# Neural-network predictions for real and hypothetical materials

In0.4375Al0.5Ga0.0625Sb/InAlSb (In fraction 0.5625) on a (001) Al0.6875Ga0.3125Sb substrate | ML-HSE06 + spin-orbit coupling (remark: this method failed a lab check) | barrier height for electrons going from In0.4375Al0.5Ga0.0625Sb to In0.5625Al0.4375Sb -0.05 eV
Pt3Sn(111) on NaCl(001) (rock salt structure) | ML-r²SCAN+rVV10 (remark: this method failed a lab check) | W_sep 0.42 J m-2
Ir16CuGa7Al8 (space group Cmm2) | ML-r2SCAN | bulk modulus K 249 GPa
Pm-3m LaAlO3(110) on P4mm PbTiO3(100) | ML-r²SCAN+rVV10 (remark: this method failed a lab check) | W_sep 1.81 J m-2